Estimated by a model fitted to DFT

[estimated HSE06] Al2O3 (R-3c), Sr on interstitial sites in charge state +2, corundum: activation energy for migration = 2.94 eV